Calculated results with some random noise added

According to approximate hybrid DFT (HSE06), B on Ga's site next to C on N's site in wurtzite GaN in P63mc (remark: B_Ga–C_N(+4) has rearranged away from the named sites; the host may rearrange around C_N(+3)) has a complex binding energy (B_Ga^{+} + C_N^{3+} → (B_Ga–C_N)^{4+}, energy released on pairing) of 2.52 eV.